Task: estimate the ML-r2SCAN result for crystalline MoTaC2 on HfSiO4 (remark: a learned potential made the glass).
Answer: unrelaxed work of separation 1.02 J/m²

Task: estimate the ML-r2SCAN result for a (201)-oriented surface of boron diselenide (BSe2) [Pa-3] (from the bulk band edges).
Answer: ionization potential 5.66 eV

Q: What does ML-r2SCAN+rVV10 give for Al(111) on SiO2(111) (α-cristobalite structure) (remark: this method failed a lab check)?
A: The work of separation is 0.58 J/m².

Task: estimate the ML-r2SCAN result for amorphous SiO2/HfO2 with a mixed-oxide dipole layer (75% Ge, 25% Ba) (remark: a learned potential made the glass; this method failed a lab check; the HfO2 is largely crystalline).
Answer: threshold shift -0.517 V

Task: estimate the ML-r2SCAN+rVV10 result for amorphous Nb57Co43 oxide (remark: a learned potential made the glass).
Answer: Young's modulus 78 GPa

Task: estimate the ML-r2SCAN result for the (111) surface of MnCoPu [Pnma].
Answer: surface energy 1.46 J/m²

Task: estimate the ML model of a dielectric-dependent hybrid + SOC result for the LaScO3–La0.5Bi0.5YO3 heterointerface, (001) orientation, at the in-plane lattice constant of BaHf0.25Sn0.75O3 (remark: this method failed a lab check).
Answer: hole barrier from the first layer into the second -0.90 eV

Task: estimate the ML model of a dielectric-dependent hybrid + SOC result for the CaZr0.75Sn0.25O3–LaInO3 heterointerface, (001) orientation, at the in-plane lattice constant of LaScO3 (remark: this method failed a lab check).
Answer: hole barrier from the first layer into the second -0.76 eV

Q: What does ML-r2SCAN give for BaNb2O11P2 [R-3c]?
A: The hole mass is 3.9 m_e.

Task: estimate the ML-r2SCAN with hybrid band edges result for Al0.8Ti0.2O1.4 on a GaN substrate (remark: a learned potential made the glass; this method failed a lab check).
Answer: electron barrier 1.92 eV

Q: What does ML-r2SCAN+rVV10 with HSE06 band edges give for Co(0001) on top of SnO2(100)?
A: The electron barrier is -0.24 eV.

Task: estimate the ML-r2SCAN+rVV10 with HSE06 band edges result for a Cl dopant on a S site (Cl(S)) in TiBa2S4 [Pnma] (remark: further charges may be stable).
Answer: transition level above valence band (+1/0) 2.35 eV

Q: What does ML-r2SCAN give for P2H8NaGaF6 [P3m1]?
A: The electronic permittivity by r2SCAN is 2.09.

Q: What does ML-r2SCAN+rVV10 give for a film of γ′-Cu3Al(021) on cubic Sr3SnO(100) (remark: this method failed a lab check)?
A: The work of separation is 1.73 J/m².

Task: estimate the ML-HSE06 result for a (110)-oriented surface of BeCdS2 [I-42d] (from the bulk band edges).
Answer: ionization potential 6.74 eV

Task: estimate the ML-r2SCAN result for Zr4Al4InGe [P-31m].
Answer: plasma frequency 2.77 eV